Compound, Space group, System, Theory, Remark, Result
P63/mmc InSe(0001) on R3m GeTe(11-20), -, -, ML-r2SCAN+rVV10, this method failed a lab check, work of separation 0.2 J/m²
molybdenum (110)/holmium monosulfide (100) interface, -, -, ML-r2SCAN+rVV10, this method failed a lab check, work of separation 2.2 J/m²
glassy Ga-W-O (cation ratio Ga:W = 89:11), -, -, ML-r2SCAN+rVV10, a learned potential made the glass, formation energy -2.0 eV/atom
YZrP4O12, Cm, temperature: 300, ML-r2SCAN meta-GGA, -, mean lattice thermal conductivity with one isotope of each element at 300 K by the Boltzmann equation in r2SCAN 1.5 W/(m K)
strontium (10-10)/Mo3Te4 (11-20) interface, -, -, ML-r2SCAN+rVV10, this method failed a lab check, work of separation 1.9 J/m²
Pb2SnS4, C2, -, ML-r2SCAN+rVV10, -, energy of formation -0.6 eV per atom
diplatinum silicide contact on zinc oxide (000-1), -, -, ML-r2SCAN with HSE06 band edges, this method failed a lab check, electron barrier 0.6 eV
Ti3AlCo4, R-3m, -, ML-r2SCAN meta-GGA, -, plasma frequency 3.1 eV
AgInS2, R-3m, "oxygen dopant on a sulfur site (OS), at the chemical potential limit most favorable to the defect", ML-r2SCAN with HSE06 band edges, further charges may be stable, formation energy with Fermi level in mid gap 0.9 eV
Ta5In5Ga5Pd3Au2, P21/c, (10-2) face, ML-RPBE, -, adsorption energy of H by RPBE -0.5 eV
MgLa contact on α-Ga2O3 (0001), -, -, ML-r2SCAN with HSE06 band edges, this method failed a lab check, electron barrier -0.1 eV
amorphous Co88Sr12, -, -, ML-r2SCAN meta-GGA, a learned potential made the glass; the modulus is about 15% above a fully relaxed glass's, Young's modulus 90 GPa
CeMgGa4W4N14, P-1, -, ML-HSE06 hybrid DFT, -, predicted band gap 2.2 eV
Sr7Mo6WO22, P-1, -, "ML-r2SCAN+U, with HSE06's ε∞", -, static permittivity 26
CsAg3S2, C2/m, -, ML-r2SCAN meta-GGA, -, electronic permittivity 6.4
"film of vanadium nitride (100) on magnesium fluoride (100), coincidence cell 2", -, -, ML-r2SCAN+rVV10 with HSE06 band edges, this method failed a lab check, electron barrier 2.2 eV
P-62m TaN(10-10) on P2/c LuTaO4(010), -, -, ML-r2SCAN+rVV10 with HSE06 band edges, this method failed a lab check, electron barrier 1.0 eV
Sc2Hf4Ta2C7, R-3m, -, ML-r2SCAN meta-GGA, -, predicted band gap 0.0 eV
Nb, Im-3m, Ga at infinite dilution, ML-r2SCAN meta-GGA, -, heat of solution from its element -0.8 eV
Rh(001) on Ni2Si(101) (Co2Si structure), -, -, ML-r2SCAN+rVV10, this method failed a lab check, work of separation 4.7 J/m²
Pt3V on top of silica, -, -, ML-r2SCAN meta-GGA, a learned potential made the glass, unrelaxed work of separation 0.6 J/m²
RbSrLaBr6, P-31c, -, ML-r2SCAN+rVV10, -, bulk modulus 14 GPa
glassy Si28.4Ti4.4Al3.6O49N14.6, -, -, ML-HSE06 hybrid DFT, a learned potential made the glass, predicted gap with tail states 3.3 eV
film of niobium (100) on sodium selenide (111), -, -, ML-r2SCAN+rVV10 with HSE06 band edges, this method failed a lab check, electron barrier 0.0 eV